Task: estimate the ML-r2SCAN+U and HSE06 result for CuMo2O7 in P2/c.
Answer: ionic permittivity 6.3

Q: What does ML-r2SCAN+rVV10 give for Co(0001) on shcherbinaite-type V2O5(001)?
A: The spacing is 1.34 Å.